Approximate values from a learned model for known or invented materials (not calculations)

Ba2Sr6Mg in Immm was studied in ML-r2SCAN, where its plasma frequency equals 1.52 eV.

Within ML-r2SCAN, Y5SiSe4 in Immm is found to have a plasma frequency of 4.50 eV.

La₂Co₃Al₉ in No. 15 was studied in ML-r2SCAN, where its plasma frequency equals 2.28 eV.

Pt₅GaBi in No. 123 was studied in ML-r2SCAN, where its plasma frequency equals 2.81 eV.

Y₄Mn₇As₆ in No. 229 was studied in ML-r2SCAN, where its plasma frequency equals 1.86 eV.

InNiRu₂Se₅ in No. 229 was studied in ML-r2SCAN, where its plasma frequency equals 1.86 eV.

KBa2Au4 in I-42d was studied in ML-r2SCAN, from the Fermi surface, where its directionally averaged Drude plasma energy equals 2.25 eV.

Y7ZrSc9Ir4 in P21/m was studied in ML-r2SCAN, where its plasma energy ħω_p (r2SCAN) equals 1.49 eV.

Sc2Cu2Si3 in Cmcm was studied in ML-r2SCAN, where its plasma frequency equals 2.63 eV.

Ge₂S in No. 58 was studied in ML-r2SCAN, where its plasma frequency equals 2.55 eV.

Hf₃Pt₄Si₄ in No. 71 was studied in ML-r2SCAN, where its plasma frequency equals 1.92 eV.

Hf₂AuSn in No. 12 was studied in ML-r2SCAN, where its plasma frequency equals 3.75 eV.

Nb₄TaInC₂ in No. 187 was studied in ML-r2SCAN, where its plasma frequency equals 3.55 eV.

Within ML-r2SCAN, Rh₄Cu₃Ca in No. 148 is found to have a plasma frequency of 2.95 eV.

Within ML-r2SCAN, La₆CuIn₅ in No. 129 is found to have a plasma frequency of 2.78 eV.

CaLa2Al5V3Ni10 in Fm-3m was studied in ML-r2SCAN, where its plasma frequency equals 2.13 eV.

CrFe₄Co in No. 123 was studied in ML-r2SCAN, where its plasma frequency equals 4.34 eV.

Within ML-r2SCAN, VGa₃Si₂Pt₄Au₁₀ in No. 139 is found to have a plasma frequency of 4.23 eV.

Ca₂Cu₃Ag₂Sb₃As₁₀ in No. 63 was studied in ML-r2SCAN, where its plasma frequency equals 3.16 eV.

Within ML-r2SCAN, Ta4C3SCl in P3m1 is found to have a plasma frequency of 3.68 eV.

Y₃Pt₃Au₂Al in No. 189 was studied in ML-r2SCAN, where its plasma frequency equals 3.98 eV.

Gd₄Ir₇Pd₇ in No. 166 was studied in ML-r2SCAN, where its plasma frequency equals 3.17 eV.

Ba2LaMgO6 in Fm-3m was studied in ML-r2SCAN, where its plasma frequency equals 1.74 eV.

Lu₁₀Sc₅Zn₆Pt₉ in No. 81 was studied in ML-r2SCAN, where its plasma frequency equals 2.14 eV.